Estimated by a model fitted to DFT

{"compound": "WSe2", "system": "+3 state of the interstitial Br atom, bulk 2H", "method": "ML-estimated r2SCAN", "migration enthalpy [eV]": 1.31}
{"compound": "BeO", "system": "Ti(i)^+1, wurtzite", "method": "estimated r2SCAN", "migration enthalpy [eV]": 1.5}
{"compound": "AlAs", "system": "C_As bound to a nearest-neighbour As vacancy carrying total charge +2, zinc-blende", "method": "ML-r2SCAN", "rate-limiting migration barrier [eV]": 2.34}
{"compound": "LiTaO3", "space_group": "R3c", "system": "0 state of Co_i, rhombohedral", "method": "estimated r2SCAN", "migration barrier [eV]": 0.78}
{"compound": "AlN", "system": "Ag(i), q = 0, wurtzite", "method": "surrogate HSE06", "activation energy for migration [eV]": 0.71}
{"compound": "SiC", "space_group": "P63mc", "system": "Nb substituting Si and migrating via a Si vacancy [+3], 4H", "method": "ML-predicted r2SCAN", "activation energy for migration [eV]": 4.59}
{"compound": "Al2O3", "space_group": "R-3c", "system": "As migration by the vacancy mechanism, corundum, on Al's site, paired with a vacancy of Al, charge -1", "method": "ML-predicted HSE06", "long-range migration barrier [eV]": 2.54}